Neural-network predictions for materials that may not exist.

Formula  Space group  System  Functional  Valence band maximum below the vacuum level [eV]
BeGeSbP(102) slab  I2_12_12_1  from the bulk band edges  ML-HSE06  4.99